Predictions of a model fitted to DFT for known or invented materials

| Compound | Theory | Remark | Result |
|---|---|---|---|
| InAs0.1875P0.8125/AlAs0.5Sb0.5 heterojunction grown on InP(110) | ML-HSE06 + spin-orbit coupling | this method failed a lab check | valence band offset ΔE_v (positive if lower in AlAs0.5Sb0.5) -0.30 eV |
| In0.25Al0.75As0.9375P0.0625/In0.4375Al0.4375Ga0.125As0.8125Sb0.1875 heterojunction grown on GaAs(001) | ML-HSE06 + spin-orbit coupling | this method failed a lab check | valence band offset ΔE_v (positive if lower in In0.4375Al0.4375Ga0.125As0.8125Sb0.1875) -0.59 eV |
| In0.5625Ga0.4375As/In0.6875Al0.3125As on InSb(001) | ML-HSE06 + spin-orbit coupling | this method failed a lab check | valence band offset ΔE_v (positive if lower in In0.6875Al0.3125As) 0.19 eV |
| Cd0.25Zn0.75O/Mg0.1875Zn0.8125O on Al0.5625Ga0.4375N(10−10) | ML-HSE06 + spin-orbit coupling | this method failed a lab check | valence band offset ΔE_v (positive if lower in Mg0.1875Zn0.8125O) 0.26 eV |
| In0.8125Ga0.1875P/In0.25Al0.125Ga0.625As0.1875Sb0.8125 heterojunction grown on InAs(110) | ML-HSE06 + spin-orbit coupling | this method failed a lab check | valence band offset ΔE_v (positive if lower in In0.25Al0.125Ga0.625As0.1875Sb0.8125) -0.73 eV |
| In0.5Al0.125Ga0.375Sb/In0.6875Al0.3125As0.1875Sb0.8125 heterojunction grown on InAs0.375P0.625(001) | ML-HSE06 + spin-orbit coupling | this method failed a lab check | valence band offset ΔE_v (positive if lower in In0.6875Al0.3125As0.1875Sb0.8125) 0.18 eV |
| Ge/In0.875Ga0.125As heterojunction grown on Si0.03Ge0.97(001) | ML-HSE06 + spin-orbit coupling | this method failed a lab check | valence band offset ΔE_v (positive if lower in In0.875Ga0.125As) 0.23 eV |
| In0.25Ga0.75As0.75Sb0.25/Cd0.125Mg0.875Se heterojunction grown on InAs0.4375P0.5625(110) | ML-HSE06 + spin-orbit coupling | this method failed a lab check | valence band offset ΔE_v (positive if lower in Cd0.125Mg0.875Se) 2.00 eV |
| In0.9375Ga0.0625As0.875Sb0.125/In0.4375Al0.5625As0.4375Sb0.5625 heterojunction grown on In0.275Al0.725As(001) | ML-HSE06 + spin-orbit coupling | this method failed a lab check | valence band offset ΔE_v (positive if lower in In0.4375Al0.5625As0.4375Sb0.5625) -0.09 eV |
| In0.9375Ga0.0625As/In0.8125Ga0.1875P on In0.6875Ga0.3125As(001) | ML-HSE06 + spin-orbit coupling | this method failed a lab check | valence band offset ΔE_v (positive if lower in In0.8125Ga0.1875P) 0.38 eV |
| Al0.0625Ga0.9375As0.5625Sb0.4375/In0.9375Ga0.0625As0.375P0.625 heterojunction grown on AlAs0.4375Sb0.5625(001) | ML-HSE06 + spin-orbit coupling | this method failed a lab check | valence band offset ΔE_v (positive if lower in In0.9375Ga0.0625As0.375P0.625) 0.58 eV |
| Si0.34375Ge0.65625/Si heterojunction grown on Ge(110) | ML-HSE06 + spin-orbit coupling | this method failed a lab check | valence band offset ΔE_v (positive if lower in Si) 0.35 eV |
| AlAs0.1875P0.8125/In0.3125Ga0.6875P heterojunction grown on InP(001) | ML-HSE06 + spin-orbit coupling | this method failed a lab check | valence band offset ΔE_v (positive if lower in In0.3125Ga0.6875P) -0.37 eV |
| Cd0.4375Mg0.5625Se0.625Te0.375/InAs heterojunction grown on InAs(001) | ML-HSE06 + spin-orbit coupling | this method failed a lab check | valence band offset ΔE_v (positive if lower in InAs) -0.69 eV |
| In0.4375Ga0.5625As/In0.5625Al0.4375P heterojunction grown on InP(001) | ML-HSE06 + spin-orbit coupling | this method failed a lab check | valence band offset ΔE_v (positive if lower in In0.5625Al0.4375P) 0.54 eV |
| In0.9375Al0.0625As0.5625P0.4375/InP on GaSb(001) | ML-HSE06 + spin-orbit coupling | this method failed a lab check | valence band offset ΔE_v (positive if lower in InP) 0.13 eV |